Estimated by a model fitted to DFT

At the surrogate HSE06 level, a copper–chlorine defect pair (Cu_Ga–Cl_O) in β-Ga2O3 (space group C2/m, no. 12) shows an E_bind (Fermi level at the host's own trapped hole's level, isolated defects minus complex) of 0.36 eV.